Estimated by a model fitted to DFT

estimated HSE06 hybrid DFT gives a Te–Nb defect pair (TeO–NbHf) in monoclinic HfO2 (remark: shallow levels aren't counted) a transition level ε(3+/5+) measured from the VBM of 1.1 eV.

ML-estimated HSE06 hybrid DFT predicts that Mn on Si's site next to N on C's site in 4H-SiC [P63mc] (remark: shallow levels aren't counted) has a transition level ε(+/2+) measured from the VBM of 0.2 eV.

estimated HSE06 hybrid DFT gives Al-vacancy-assisted migration of Al-site Zn in corundum Al2O3 (q = -3) a migration barrier of 2.37 eV.